Calculated results with some random noise added

Q: What does approximate HSE06 give for the Vac_{O}-C_{O} complex in baddeleyite-type hafnia (remark: C_O–v_O(+8) may not be converged; C_O–v_O(+6) may not be converged)?
A: The transition level above valence band (+8/+6) is 1.53 eV.

Task: estimate the approximate HSE06 result for F on O's site next to Ga on Zr's site in monoclinic ZrO2 (space group P21/c).
Answer: binding energy (positive if they attract) (between neutral defects) 4.62 eV